Machine-learning estimates, not calculations

## R-3m Bi2Se3(0001) on Cmc2_1 Cs2Se3(110)
ML-r²SCAN+rVV10 results
work of separation: 0.26 J/m²

## P6_3/mmc Co(0001) on P6_3/mmc Ti(10-11)
ML-r²SCAN+rVV10 results
work of separation: 5.05 J/m²

## Pnma NiSi(001) on I4_1md NbAs(001)
ML-r²SCAN+rVV10 results
work of separation: 4.01 J/m²

## P2_1/m Ir4Si5(001) on R3m InSe(0001)
ML-r²SCAN+rVV10 results
remark: this method failed a lab check: work of separation
work of separation: 0.59 J/m²